Read every value below as a machine-learned estimate of what the stated method would give, not as a calculation or measurement. Some random noise has been added.

Within the ML-predicted HSE06 approximation, the interstitial trapping energy (energy before capture minus energy after, neutral charge states throughout) for the dopant-decorated vacancy Zn3V in Ge after capturing Fe at an interstitial site takes the value about 1.9 eV.
Going by ML-predicted HSE06, the association energy (energy released on pairing, with all species neutral) for germanium with Ag occupying one Ge site sitting right next to substitutional Mn on the Ge site should be 0.18 eV.
At the ML-predicted HSE06 level, the neutral-pair binding energy (positive when the pair is more stable than its separate neutral parts) for the nearest-neighbour pair of Br on a host lattice site and an interstitial Cl atom in Si (Fd-3m) is 2.28 eV.
The neutral-pair binding energy for interstitial Cu with Ba on the Ge sublattice as its nearest neighbour in germanium, according to ML-predicted HSE06, is about 1.92 eV.
According to ML-predicted HSE06, the stepwise interstitial binding energy for a complex of one vacancy and one In on adjoining lattice sites in Ge (Fd-3m) after capturing one O atom in an interstitial position (remark: all defects neutral) equals about 1.5 eV.
What does ML-predicted HSE06 give for the stepwise interstitial binding energy of one Fe atom in an interstitial position trapped by a vacancy with four In on neighbouring lattice sites in germanium (remark: all defects neutral)? 1.6 eV.
Based on ML-predicted HSE06, the defect-pair binding energy for the Sn_Ge substitutional defect adjacent to Na occupying one Ge site in SiGe (F-43m) (remark: all defects neutral) is estimated at 0.6 eV.
The entry for one Sn atom in place of a host Ge atom and the Au_i defect on neighbouring sites in SiGe, ordered as zinc blende (the real alloy is random) records the ML-predicted HSE06 pairing energy (isolated neutral defects minus neutral pair, positive if bound) as 0.3 eV.
For the vacancy-centred SbV cluster in Si after capturing the Li_i defect, the ML-predicted HSE06 interstitial detachment energy (cost of moving the added interstitial far from the cluster, all species neutral) is 1.20 eV.
Modelling a dopant-vacancy complex of composition PV in Si (Fd-3m) after capturing interstitial Ag (remark: all defects neutral) with ML-predicted HSE06, one finds that the incremental interstitial binding energy is 4.3 eV.
For reference, the ML-predicted HSE06 stepwise interstitial binding energy for a single N4V defect in germanium after capturing interstitial Ta (remark: all defects neutral) is about 4.1 eV.
Estimated pairing energy (isolated neutral defects minus neutral pair, positive if bound) for a pair of adjacent defects in SiGe comprising one H atom in an interstitial position and an interstitial Pt atom (ML-predicted HSE06): 1.68 eV.
Property: pair binding energy (energy of the isolated neutral defects minus that of the neutral pair); system: Mn on the Si sublattice immediately neighbouring the Re_Si substitutional defect in SiGe, ordered as zinc blende (the real alloy is random); ML-predicted HSE06 value: about 0.5 eV.
